Output of a DFT surrogate for real and hypothetical materials

When Ni12Pt9Rh8Au3 (space group #164) is calculated with ML-r2SCAN, the room-temperature resistivity is 11.8 μΩ-cm.

When F_O in Sc2Mo3O12 (space group #60) is calculated with ML-HSE06 (remark: further charges may be stable), the donor level (1+/0) above Ev is 4.09 eV.

We ran ML-r2SCAN+rVV10 with HSE06 band edges on P-3m1 Mg3Sb2(10-11) on I-42d CuGaS2(110) and found that its valence band offset (Mg3Sb2 relative to CuGaS2) is 1.00 eV.

When CsIn2ZnTeSe3 (space group Cmcm) is calculated with ML-HSE06, the estimated energy band gap is 0.00 eV.